Throughout this document, values are a machine-learned model's estimates of what the named functional would produce, not calculations or measurements. Some random noise has been added.

The ML-predicted HSE06 pair dissociation energy (energy needed to split the neutral pair into isolated neutral defects) for a defect pair in θ-Al2O3 with Se at a site normally held by O next to S substituting for O is -0.98 eV.
For the Sb-on-Se substitution and Al substituting for W side by side in monolayer WSe2, ML-predicted HSE06 gives the pair binding strength (energy by which the neutral pair lies below its separate neutral constituents) as 0.8 eV.
The value we adopt for the ML-predicted HSE06 complex binding energy (sum of the two neutral formation energies minus that of the neutral pair) of the nearest-neighbour pair of Au at an interstitial site and one Na atom in an interstitial position in zinc-blende ZnTe is 1.52 eV.
Entry for the Hf_i defect adjacent to Te substituting for Se in bulk 2H-WSe2: ML-predicted HSE06 defect-pair binding energy (all species neutral, positive for attraction) = about 0.1 eV.
[ML-predicted HSE06] The defect-defect binding energy for the nearest-neighbour pair of Cr at an interstitial site and the Sb_Zn substitutional defect in wurtzite ZnO (remark: all defects neutral) is 1.9 eV.
Turning to an interstitial Pt atom paired with a single Te atom replacing O at nearest-neighbour distance in BeO (P63mc), the ML-predicted HSE06 pair dissociation energy (energy needed to split the neutral pair into isolated neutral defects) amounts to 2.28 eV.
